| Compound | Symmetry | System | Theory | Result |
|---|---|---|---|---|
| Cr4Ge3Te5 (010) | Pca21, orthorhombic | - | ML-r²SCAN | hydrogen adsorption energy calculated with the r²SCAN functional -0.1 eV |
| ZnBi8Sb8Au7 (110) | P2/m, monoclinic | - | an ML model of the study of adsorption in HSE06 (starting from r2SCAN+rVV10's structures) | hybrid-DFT (HSE06) adsorption energy for *H 0.0 eV |
| Sm2HfGa2C4 (0001) | R-3m, rhombohedral | - | ML-RPBE | E_ads(C) from RPBE 3.4 eV |
| Pb4SnTe5 (01-18) | R-3m, rhombohedral | - | an ML model of the study of adsorption in HSE06 (starting from r2SCAN+rVV10's structures) | hybrid-DFT (HSE06) adsorption energy for *O 1.9 eV |
| VRuIr2 (001) | P4/mmm, tetragonal | - | ML-RPBE | E_ads(H) from RPBE -0.5 eV |
| La3PS3 (001) | P21/m, monoclinic | - | ML-RPBE | E_ads(O) from RPBE 0.5 eV |
| ordered LaCoGe0.5Si0.5 (110) | P4mm, tetragonal | - | ML-r²SCAN | hydrogen adsorption energy calculated with the r²SCAN functional -0.8 eV |
| Fe2CoRh8 (31-2) | C2/m, monoclinic | - | ML-r²SCAN | fluorine adsorption energy calculated with the r²SCAN functional -0.5 eV |
| RuCu47Sn6 (0001) | P-6, hexagonal | - | an ML model of the study of adsorption in HSE06 (starting from r2SCAN's structures) | hybrid-DFT (HSE06) adsorption energy for *H -0.5 eV |
| Ba3Ra3CaLaPt4 | Cmm2 | (221) surface | ML-RPBE | E_ads(S) from RPBE -2.6 eV |
| gold (Au) | P63/mmc, hexagonal | (0001) slab | ML-RPBE | E_ads(S) from RPBE 0.2 eV |
| silver aluminum disulfide (AgAlS2) | I-42d, tetragonal | (110) slab | an ML model of the study of adsorption in HSE06+D4 (starting from r2SCAN's structures) | HSE06-D4 adsorption energy of CO -0.6 eV |
| strontium indium oxide (SrIn2O4) | P21, monoclinic | (010) slab | an ML model of the study of adsorption in HSE06+D4 (starting from r2SCAN+rVV10's structures) | HSE06-D4 adsorption energy of OH 1.0 eV |
| Tm3Ni2Ga9 (100) | Immm, orthorhombic | - | ML-r²SCAN | oxygen adsorption energy calculated with the r²SCAN functional -2.0 eV |
| RuNi2Ga3 | P-3m1 | (10-10) surface | ML-r²SCAN | r2SCAN Ead(CH3) 0.6 eV |
| HfTh (010) | Cmcm, orthorhombic | - | an ML model of the study of adsorption in HSE06+D4 (starting from r2SCAN's structures) | chlorine adsorption energy E_ads at the HSE06-D4 level -2.8 eV |
| RhPtAl2 (102) | P4/mmm, tetragonal | - | ML-RPBE | CH3 adsorption energy (RPBE) 0.9 eV |
| HfZr3C2 | P4332 | (111) surface | ML-r²SCAN | oxygen adsorption energy calculated with the r²SCAN functional -3.9 eV |
| K3Cu2GeP3 (010) | Cmcm, orthorhombic | - | ML-r²SCAN | r2SCAN Ead(CO) -0.4 eV |
| Ti5CoSb2 (100) | I4/mcm, tetragonal | - | an ML model of the study of adsorption in HSE06+D4 (starting from r2SCAN's structures) | hydrogen adsorption energy E_ads at the HSE06-D4 level -1.3 eV |
| ZrAuAl2 (110) | Fm-3m, cubic | - | ML-RPBE | OH adsorption energy (RPBE) -1.3 eV |
| SbCu2 (001) | Cmcm, orthorhombic | - | ML-RPBE | E_ads(N) from RPBE 1.6 eV |
| WFeRu2 (112) | P4/mmm, tetragonal | - | ML-RPBE | E_ads(N) from RPBE -1.2 eV |
| Ni2InS3 (010) | Cc, monoclinic | - | an ML model of the study of adsorption in HSE06 (starting from r2SCAN's structures) | adsorption energy E_ads of OH calculated with the HSE06 hybrid functional 0.7 eV |
| FeZr4S8 (0001) | P63/mmc, hexagonal | - | an ML model of the study of adsorption in HSE06 (starting from r2SCAN's structures) | hybrid-DFT (HSE06) adsorption energy for *O 0.7 eV |
| MgNi4Zn8 (301) | I4/mmm, tetragonal | - | ML-RPBE | E_ads(O) from RPBE -0.2 eV |
| ScTi4C5 | Immm | (010) surface | ML-RPBE | CO adsorption energy (RPBE) -1.7 eV |
| LiAg2Si (110) | Fm-3m, cubic | - | ML-RPBE | E_ads(H) from RPBE -0.2 eV |
| Pt2As3Se (0001) | P-3m1, trigonal | - | ML-r²SCAN | hydrogen adsorption energy calculated with the r²SCAN functional 0.1 eV |
| Lu3CoC4 (001) | Immm, orthorhombic | - | ML-RPBE | E_ads(N) from RPBE -0.4 eV |
| NbVCuSi2AgS8 (105) | P4/mmm, tetragonal | - | an ML model of the study of adsorption in HSE06+D4 (starting from r2SCAN's structures) | hydrogen adsorption energy E_ads at the HSE06-D4 level -0.5 eV |
| NbMn3Al2 (10-12) | P-3m1, trigonal | - | an ML model of the study of adsorption in HSE06+D4 (starting from r2SCAN's structures) | sulfur adsorption energy E_ads at the HSE06-D4 level -2.9 eV |